Rough figures, taken from calculations and perturbed at random

Compound & Space group & System & Theory & Remark & Result \\
\hline
HfO2 & Pca21 & complex of a Ti_Hf substitution and an O_i interstitial & approximate HSE06 & - & energy gain upon Ti_Hf(-2) + O_i(-2) → Ti_Hf–O_i(-4) -0.31 eV \\
w-AlN & - & complex of Be in place of one Al atom and C on the N site & approximate HSE06 & Be_Al–C_N(+6) can rearrange into a lower defect; Be_Al–C_N(+6) may not be converged; Be_Al–C_N(+4) may not be converged & ε(+6/+4) above the valence band maximum -0.5 eV \\
diamond cubic Si & Fd-3m & complex of substitutional gold on the silicon sublattice and substitutional phosphorus on the silicon sublattice & approximate HSE06 & - & ε(0/-1) above the valence band maximum 0.47 eV \\
wurtzite GaN & - & As_N-F_i pair & approximate HSE06 & the host may rearrange around As_N–F_i(+1); As_N–F_i can rearrange into a lower defect; F_i can rearrange into a lower defect & fixed-charge binding energy for As_N(0) + F_i(+1) → As_N–F_i(+1) 1.49 eV \\
monoclinic ZrO2 & P21/c & Ca_Zr substitution next to titanium on the zirconium site & approximate HSE06 & - & pair binding energy at total charge -3 -0.35 eV \\
bulk 2H-MoS2 & - & complex of one C atom in place of a host S atom and the V_Mo defect at nearest-neighbour separation & approximate HSE06 & C_S–v_Mo can rearrange into a lower defect & transition level above valence band (0/-1) 1.07 eV \\
α-Al2O3 & - & Ca on the Al sublattice paired with a vacancy on the O sublattice at nearest-neighbour distance & approximate HSE06 & - & reaction energy gain for Ca_Al(-1) + v_O(0) → Ca_Al–v_O(-1) 0.59 eV \\
HfZrO4 & Pc & La_Hf substitution next to Y on the Hf site, an ordered alloy & approximate HSE06 & the host may rearrange around La_Hf–Y_Hf(+1) & (+1/0) level measured from the valence band maximum 0.37 eV \\
zinc-blende ZnSe & - & missing Zn atom beside a N atom occupying a Se site & approximate HSE06 & N_Se–v_Zn can rearrange into a lower defect & fixed-charge binding energy for N_Se(-1) + v_Zn(-1) → N_Se–v_Zn(-2) 0.05 eV \\
bixbyite Y2O3 & - & +2 state of the Ta interstitial, unpaired electrons: 3 & approximate HSE06 & If the spin changes on the way, to 1 unpaired electrons, the barrier in r2SCAN could be as low as 2.12 eV; If the spin changes on the way, to 1 unpaired electrons, the barrier in HSE06 could be as low as 2.26 eV & kinetic barrier to long-range diffusion (in all three dimensions) 2.3 eV \\
zinc-blende GaAs & - & Ga_As-Sn_Ga pair & approximate HSE06 & Ga_As–Sn_Ga(-1) can rearrange into a lower defect & binding energy (attraction positive) for Ga_As(-2) + Sn_Ga(+1) → Ga_As–Sn_Ga(-1) 1.02 eV \\
SiC & P63mc & migration of interstitial nickel, 4H, charge 0 & approximate r2SCAN & - & migration barrier (within the (0 0 1) plane) 1.65 eV \\